# Neural-network predictions for real and hypothetical materials (not first-principles results)

1. Fr3Rb9BrCl3O4 (space group Pm-3m), (110) surface: ML-r²SCAN ionization potential 1.87 eV